Estimated by a model fitted to DFT

crystal & method & remark & result \\
\hline
Fm-3m Pt(111) on P6422 TaSi2(10-10) & ML-r2SCAN+rVV10 & - & work of separation per unit area 4.69 J/m^2 \\
I4/mmm Sr3Ti2O7(001) on Pm-3m K3OI(100) & ML-r2SCAN+rVV10 & - & work of separation per unit area 0.91 J/m^2 \\
film of orthorhombic Ru$_{2}$Si(100) on cubic ScPd$_{3}$(110) & ML-r2SCAN+rVV10 & - & work of separation per unit area 4.22 J/m^2 \\
P63/mmc NiSb(0001) on Cmcm Ta3N5(001) & ML-r2SCAN+rVV10 & this method failed a lab check: work of separation & work of separation per unit area 2.5 J/m^2 \\
Os(0001)/NbB(010) (CrB type) & ML-r2SCAN+rVV10 & this method has passed no lab check, and failed one on pairs that react & interface separation energy 5.34 J/m^2 \\
P63/mmc C(0001) on Pbam Y4C5(010) & ML-r2SCAN+rVV10 & - & work of separation per unit area 0.91 J/m^2 \\
K(110)/CoSi$_{2}$(111) (fluorite type) & ML-r2SCAN+rVV10 & this method has passed no lab check, and failed one on pairs that react & interface separation energy 1.28 J/m^2 \\
P-3c1 Mg4Nb2O9(0001) on P-3m1 Ag2BaS2(0001) & ML-r2SCAN+rVV10 & - & work of separation per unit area 0.94 J/m^2 \\
film of δ-Ni$_{2}$Si(101) on rhombohedral KLaS$_{2}$(0001) & ML-r2SCAN+rVV10 & this method failed a lab check: work of separation & work of separation per unit area 0.46 J/m^2 \\
Pbcn V2C(110) on Fm-3m NdSe(100) & ML-r2SCAN+rVV10 & - & work of separation per unit area 2.45 J/m^2 \\
film of tetragonal Ti$_{2}$N(110) on orthorhombic W$_{2}$C(101) & ML-r2SCAN+rVV10 & - & work of separation per unit area 6.43 J/m^2 \\
film of fcc Pt(100) on cubic LaRu$_{2}$(111) & ML-r2SCAN+rVV10 & - & work of separation per unit area 4.01 J/m^2 \\
Cu(001)/LaInO$_{3}$(001) (orthorhombic perovskite type) & ML-r2SCAN+rVV10 & this method failed a lab check: a work of adhesion's change between two substrates & interface separation energy 1.52 J/m^2 \\
film of tetragonal PdS(001) on cubic SrSe(100) & ML-r2SCAN+rVV10 & - & work of separation per unit area 0.86 J/m^2 \\
film of cubic Mo$_{3}$Ge(100) on cubic SrSe(100) & ML-r2SCAN+rVV10 & this method failed a lab check: work of separation & work of separation per unit area 1.11 J/m^2 \\
La(111)/Ni$_{2}$B(101) (CuAl2 type) & ML-r2SCAN+rVV10 & this method has passed no lab check, and failed one on pairs that react & interface separation energy 3.65 J/m^2 \\
film of cubic CoAl(110) on D8m V$_{5}$Si$_{3}$(110) & ML-r2SCAN+rVV10 & - & work of separation per unit area 4.4 J/m^2 \\
film of B2 TiTc(111) on monoclinic Sc$_{2}$Si$_{2}$O$_{7}$(110) & ML-r2SCAN+rVV10 & this method failed a lab check: work of separation & work of separation per unit area 1.59 J/m^2 \\
Im-3m Ta(110) on R-3m RbNdO2(0001) & ML-r2SCAN+rVV10 & this method failed a lab check: work of separation & work of separation per unit area 0.42 J/m^2 \\
Pm-3m HfIr3(111) on Fm-3m LiBr(110) & ML-r2SCAN+rVV10 & this method failed a lab check: work of separation & work of separation per unit area 0.82 J/m^2 \\
film of tetragonal CuAlS$_{2}$(101) on cubic LiCl(100) & ML-r2SCAN+rVV10 & - & work of separation per unit area 0.24 J/m^2 \\
film of tetragonal Nb$_{4}$N$_{5}$(100) on olivine-type Ca$_{2}$GeO$_{4}$(101) & ML-r2SCAN+rVV10 & this method failed a lab check: work of separation & work of separation per unit area 1.72 J/m^2 \\
film of pyrochlore La$_{2}$Zr$_{2}$O$_{7}$(110) on fluorite ThO$_{2}$(111) & ML-r2SCAN+rVV10 & - & work of separation per unit area 0.86 J/m^2 \\
film of hexagonal Ta$_{4}$AlC$_{3}$(0001) on orthorhombic BaCu$_{2}$Se$_{2}$(101) & ML-r2SCAN+rVV10 & this method failed a lab check: work of separation & work of separation per unit area 2.61 J/m^2 \\